Estimates, from a fitted model

# ML-estimated Debye θ [kelvin]; ML-estimated volume per atom [Å³]; ML-estimated coefficient of thermal conductivity [W/(m K)]; ML-estimated bulk modulus K [GPa]; ML-estimated linear thermal expansion coefficient [10⁻⁶/K]
RhSrGe 238 23.0 18.3 45.3 14.4
GdNaSe2 (R-3m) 235 26.1 2.21 39.8 17.3
Eu0.86Y0.14Pd3S4 263 18.55 2.08 106 11.0
VNbC 523 12.40 35.6 232 6.4
Ni2MnSi0.86Al0.14 (Fm-3m) 371 11.86 16.7 162 13.3
AuTe2Sm 173 28.4 0.93 53 13.0
Mg2CsP2 305 26.3 2.42 31.0 19.9
Ga5YSb 268 21.4 19.6 60 15.1
Pt2SiYb5 168 24.5 2.04 64 15.9
V0.19Ta0.81 255 17.35 33.0 185 7.2
CrSeBr (Pmmn) 210 23.6 4.21 18.1 18.8
Cr2EuSb2 (I4/mmm) 205 22.9 7.8 51 15.3
MgSiC2 748 11.56 19.6 141 6.4
Ti3B2 (Fddd) 707 12.01 34.9 182 8.2
CsZnBi 140 37.4 1.43 22.0 24.2
InFe6Sn6 326 17.58 7.3 101 15.1